# ML estimates

- Si4SbAs3Se4 in Cmce, at 300 K: ML-r2SCAN meta-GGA median phonon MFP for thermal transport 38 nm
- UGa2O6 in C2/c, at 300 K: ML-r²SCAN+rVV10 median phonon MFP for thermal transport 20 nm
- Al6MoO12 in R-3, at 300 K: ML-r2SCAN meta-GGA median phonon MFP for thermal transport 26 nm
- ordered Hg0.5Cd0.5BeTe2 in No. 62, 300 K: ML-r²SCAN+rVV10 median phonon MFP for thermal transport 71 nm
- K7LaRhTa7O24 in R3m, at 300 K: ML-r2SCAN meta-GGA median phonon MFP for thermal transport 18 nm
- MgCaC4 in No. 136, 300 K: ML-r2SCAN meta-GGA median phonon MFP for thermal transport 15 nm
- Rb3SbCl6 in No. 164, 300 K: ML-r²SCAN+U+rVV10 median phonon MFP for thermal transport 5 nm
- CrSiGeO6 in No. 36, 300 K: ML-r²SCAN+rVV10 median phonon MFP for thermal transport 56 nm
- AgBi2NbO6 in P21/c, at 300 K: ML-r2SCAN meta-GGA median phonon MFP for thermal transport 5 nm
- ordered CdSn0.5Ge0.5P2 in No. 82, 300 K: ML-r2SCAN meta-GGA median phonon MFP for thermal transport 364 nm
- SnAu2RaS4 in No. 20, 300 K: ML-r2SCAN meta-GGA median phonon MFP for thermal transport 21 nm
- PuCu2Ra2Se5 in No. 12, 300 K: ML-r²SCAN+rVV10 median phonon MFP for thermal transport 25 nm